formula, space group, case, functional, remark, result
Nb3MoSeS7, R3m, -, ML-r2SCAN+rVV10, -, plasma energy ħω_p 1.57 eV
amorphous Zr0.6Sc0.4O1.8 deposited on GaN, -, -, ML-r2SCAN with hybrid band edges, a learned potential made the glass; this method failed a lab check, conduction band offset E_c(Zr0.6Sc0.4O1.8) − E_c(GaN) 1.47 eV
PbBr2, "Pnma, #62", interstitial H, "an ML model of the study of a defect (r2SCAN+rVV10, against HSE06's band edges)", further charges may be stable, ΔE_f of the defect at midgap under optimal growth conditions for its formation 1.71 eV
Li8BiSb2, "P-1, #2", -, ML-r2SCAN+rVV10, -, estimated VBM–CBM gap 0.00 eV
YHf2Ti6As3, "P4/mmm, #123", -, "ML-r2SCAN, quasi-harmonic to first order", -, r2SCAN-calculated average linear thermal expansivity at T = 300 K 9.3 ×10⁻⁶ K⁻¹
K2Ni(CN)4, "P21/c, #14", -, ML-HSE06 hybrid DFT, -, estimated VBM–CBM gap 4.98 eV
Al2In2CuWO10, "P63/m, #176", -, ML-r2SCAN meta-GGA, without LO-TO splitting, ω_max(Γ) 902 1/cm
Pt3Re on amorphous ZrO2 with 4.5 O/nm² between them, -, -, ML-r2SCAN meta-GGA, a learned potential made the glass, work of separation W_sep without relaxation 2.61 J m-2
PbZrO3 (011) (Pbam) on top of CaSnO3 (010) (Pnma), -, -, ML-r2SCAN+rVV10 with HSE06 band edges, -, valence band offset E_v(PbZrO3) − E_v(CaSnO3) 1.30 eV
NbPdGa, "Pnma, #62", "pair of Nb_Pd and Pd_Nb antisite defects, charge: 0", ML-r2SCAN meta-GGA, -, defect formation energy E_form of a closely spaced antisite pair 1.42 eV
"junction between GaSb0.5P0.5 and AlSb0.5P0.5, (110) orientation, at the in-plane lattice constant of AlAs0.25Sb0.75", -, -, ML-HSE06 + spin-orbit coupling, this method failed a lab check, valence band offset E_v(GaP0.5Sb0.5) − E_v(AlP0.5Sb0.5) 0.43 eV
fcc Cu, -, dilute-limit Mg incorporation, ML-r2SCAN meta-GGA, -, enthalpy of solution from the pure element 0.07 eV
SiO2 (101) (I-42d) on top of BaZnO2 (10-10) (P3121), -, -, ML-r2SCAN+rVV10 with HSE06 band edges, -, valence band offset E_v(SiO2) − E_v(BaZnO2) -2.63 eV
BiTa(As2O7)2, P21/c, -, ML-r2SCAN meta-GGA, -, m_h* 4.8 m₀
ordered Sr0.375Ca0.625, "P4mm, #99", -, ML-r2SCAN meta-GGA, -, shear modulus G 7.4 GPa
Tc3Nb on amorphous Al2O3 with 2 O/nm² between them, -, -, ML-r2SCAN meta-GGA, a learned potential made the glass; this method failed a lab check, effective work function of the metal on the dielectric 4.34 eV
amorphous Zr80La20 oxynitride with 35% N, -, -, ML-r2SCAN+rVV10, a learned potential made the glass, energy of formation -2.95 eV/atom
Na2Cd3Br6Cl2, "R-3m, #166", -, ML-r2SCAN+U+rVV10, -, formation enthalpy -1.35 eV/atom
InSeBr, "P21/c, #14", at T = 300 K, ML-r2SCAN+rVV10, -, κ_L (isotopically pure) 0.72 W/(m·K)
Ag3AsS4, "I-42m, #121", -, ML-r2SCAN meta-GGA, -, electron band mass 0.165 m₀
CoAs2O6(10-12) surface, "P-31m, #162", -, ML-r2SCAN+U, -, specific surface energy 0.99 J m-2
RbSc6Zr2N9(0001) surface, "P63/mmc, #194", -, ML-r2SCAN meta-GGA, -, specific surface energy 0.75 J m-2
SiC, P63mc, interstitial Sc, "an ML model of the study of a defect (r2SCAN, against HSE06's band edges)", further charges may be stable, ΔE_f of the defect at midgap under optimal growth conditions for its formation 6.60 eV
Ag2CdSiS4, Pc, -, ML-r2SCAN+rVV10, without LO-TO splitting, ω_max(Γ) 510 1/cm